{"formula": "SnV4Se8", "sg": "F-43m", "xc": "ML-r²SCAN", "predicted band gap [eV]": 0.00}
{"formula": "BaPd₄In₂Sn", "sg": "No. 166", "xc": "ML-r²SCAN", "bulk modulus K [GPa]": 71}
{"formula": "double perovskite La₂MgPtO₆", "case": "F on the O site (FO)", "xc": "ML-r2SCAN with HSE06 band edges", "remark": "further charges may be stable", "E(+/0) - E_VBM [eV]": 2.04}
{"formula": "ordered Mg₀.₅Cd₀.₅Se₀.₅S₀.₅", "sg": "No. 58", "case": "one cadmium and one magnesium atom with their lattice sites swapped, charge: 0", "xc": "ML-r2SCAN+rVV10", "formation energy of a close antisite pair [eV]": -0.02}
{"formula": "Rb₂SeCl₆", "sg": "No. 225", "case": "(110)-oriented surface", "xc": "ML-r2SCAN+rVV10", "surface energy [J/m2]": 0.21}
{"formula": "Cs₇Fe₄S₈", "sg": "No. 9", "case": "(110)-oriented surface", "xc": "ML-r2SCAN+rVV10", "ionization potential [eV]": 2.36}
{"formula": "C2/m TaTe₂ (201̄)/R3m CsGeI₃ (112̄0) stack, lattice match 2", "xc": "ML-r2SCAN+rVV10 with HSE06 band edges", "remark": "this method failed a lab check", "barrier height ΦBn [eV]": 0.65}
{"formula": "Y3As2Pd2RuSe3", "sg": "P-1", "xc": "ML-r²SCAN", "unscreened plasma frequency ωp from the r²SCAN functional [eV]": 2.08}
{"formula": "Cd₃Ga₃As₃Se₁₂S", "sg": "No. 2", "xc": "ML-r²SCAN", "isotope-pure κph at room temperature, averaged over directions (BTE, r2SCAN) [W/(m K)]": 0.97}
{"formula": "Pd5Hg", "sg": "Cm", "case": "(010) surface", "xc": "ML-BEEF-vdW, on RPBE's structures", "E_ads of CO (BEEF-vdW) [eV]": -1.76}
{"formula": "C6H18ClBr3O7S", "sg": "P31c", "xc": "ML-r2SCAN+rVV10", "electron effective mass [m0]": 2.32}
{"formula": "ordered K₁.₅Li₀.₅NpSe₃", "sg": "No. 12", "xc": "ML-r²SCAN", "bulk modulus K [GPa]": 31.1}
{"formula": "Rh₂Sn/ZnS (110)", "xc": "ML-r2SCAN with HSE06 band edges", "remark": "this method failed a lab check", "barrier height ΦBn [eV]": 1.64}
{"formula": "Na2MgSi3O8", "sg": "P21", "xc": "ML-HSE", "low-frequency dielectric constant": 6.05}
{"formula": "ordered CuSn₀.₅Si₀.₅Te₀.₅S₁.₅", "sg": "No. 8", "case": "at 300 K", "xc": "ML-r²SCAN", "lattice thermal conductivity without isotope scattering [W/(m K)]": 2.17}
{"formula": "LaPd₂Sb₂", "sg": "No. 139", "xc": "ML-r²SCAN", "unscreened plasma frequency [eV]": 4.20}